Output of a DFT surrogate for real and hypothetical materials (not calculations)

[ML-HSE06+SOC] Al0.4375Ga0.5625N/In0.375Al0.5Ga0.125N on GaN(0001) (remark: this method failed a lab check): CBO (second layer relative to the first layer) = -1.02 eV
[ML-HSE06+SOC] junction between Zn0.6875Hg0.3125S and Ga0.0625Al0.9375As, strained to Si0.40625Ge0.59375 (001) (remark: this method failed a lab check): CBO (second layer relative to the first layer) = 0.68 eV
[ML-HSE06+SOC] junction between Al0.25Ga0.75As0.8125P0.1875 and Ga0.6875Al0.3125As, strained to GaAs (001) (remark: this method failed a lab check): CBO (second layer relative to the first layer) = -0.03 eV
[ML-HSE06+SOC] junction between Cd0.5625Zn0.4375Se and Zn0.1875Cd0.5Mg0.3125S0.4375Se0.5625, strained to GaAs (001) (remark: this method failed a lab check): CBO (second layer relative to the first layer) = 0.20 eV
[ML-HSE06+SOC] junction between zinc oxide and indium nitride, strained to GaN (0001) (remark: this method failed a lab check): CBO (second layer relative to the first layer) = -1.03 eV
[ML-HSE06+SOC] junction between AlSb0.625As0.375 and Al0.3125Ga0.6875P0.125Sb0.875, strained to InAs0.75Sb0.25 (001) (remark: this method failed a lab check): CBO (second layer relative to the first layer) = -0.07 eV
[ML-HSE06+SOC] junction between In0.75Al0.25As0.375Sb0.625 and indium antimonide, strained to In0.8125Ga0.1875Sb (001) (remark: this method failed a lab check): CBO (second layer relative to the first layer) = 0.12 eV
[ML-HSE06+SOC] In0.875Ga0.125As/Al0.625Ga0.375As0.25Sb0.75 on InAs(001) (remark: this method failed a lab check): CBO (second layer relative to the first layer) = 1.26 eV
[ML-HSE06+SOC] junction between Ga0.375In0.625As and In0.3125Al0.6875As0.3125Sb0.6875, strained to In0.5Ga0.5As (110) (remark: this method failed a lab check): CBO (second layer relative to the first layer) = 0.83 eV
[ML-HSE06+SOC] junction between In0.3125Al0.375Ga0.3125As0.4375P0.5625 and Al0.875In0.125P, strained to GaAs (001) (remark: this method failed a lab check): CBO (second layer relative to the first layer) = -0.45 eV
[ML-HSE06+SOC] junction between InAs0.125P0.4375Sb0.4375 and Al0.6875In0.3125Sb, strained to GaSb (110) (remark: this method failed a lab check): CBO (second layer relative to the first layer) = 0.91 eV
[ML-HSE06+SOC] junction between In0.6875Al0.3125As0.5625P0.4375 and Ga0.875Al0.125As, strained to InP (001) (remark: this method failed a lab check): CBO (second layer relative to the first layer) = -0.14 eV
[ML-HSE06+SOC] junction between AlSb0.125As0.875 and Al0.4375In0.5625P, strained to AlAs (001) (remark: this method failed a lab check): CBO (second layer relative to the first layer) = 0.10 eV
[ML-HSE06+SOC] junction between gallium antimonide and In0.25Al0.4375Ga0.3125Sb, strained to GaSb (001) (remark: this method failed a lab check): CBO (second layer relative to the first layer) = 0.34 eV
[ML-HSE06+SOC] junction between Ga0.8125In0.1875Sb and Hg0.1875Mg0.8125S0.4375Te0.5625, strained to Al0.625Ga0.375Sb (001) (remark: this method failed a lab check): CBO (second layer relative to the first layer) = 0.22 eV
[ML-HSE06+SOC] junction between MgSe0.5S0.5 and In0.125Al0.75Ga0.125As0.875P0.125, strained to ZnSe (001) (remark: this method failed a lab check): CBO (second layer relative to the first layer) = -0.11 eV
[ML-HSE06+SOC] junction between Mg0.875Hg0.125S and Ge0.5Si0.5, strained to ZnSe (001) (remark: this method failed a lab check): CBO (second layer relative to the first layer) = -0.09 eV
[ML-HSE06+SOC] junction between Cd0.4375Zn0.5625Se and gallium arsenide, strained to GaSb (001) (remark: this method failed a lab check): CBO (second layer relative to the first layer) = -0.25 eV
[ML-HSE06+SOC] In0.125Al0.875As0.6875P0.3125/GaP on GaAs(110) (remark: this method failed a lab check): CBO (second layer relative to the first layer) = 0.05 eV
[ML-HSE06+SOC] junction between Ge0.75Si0.25 and Ge0.125Si0.875, strained to Ge (001) (remark: this method failed a lab check): CBO (second layer relative to the first layer) = -0.61 eV
[ML-HSE06+SOC] junction between Ga0.0625Al0.9375Sb and In0.875Al0.125As0.75P0.25, strained to InAs (110) (remark: this method failed a lab check): CBO (second layer relative to the first layer) = -1.14 eV
[ML-HSE06+SOC] junction between In0.0625Ga0.9375P0.5625Sb0.4375 and Ga0.875In0.125Sb, strained to GaAs (001) (remark: this method failed a lab check): CBO (second layer relative to the first layer) = -0.22 eV
[ML-HSE06+SOC] junction between Ga0.375In0.625As and InSb0.1875P0.8125, strained to InP (001) (remark: this method failed a lab check): CBO (second layer relative to the first layer) = 0.30 eV
[ML-HSE06+SOC] junction between In0.625Ga0.375As0.5625Sb0.4375 and AlSb0.75As0.25, strained to AlSb (001) (remark: this method failed a lab check): CBO (second layer relative to the first layer) = 0.95 eV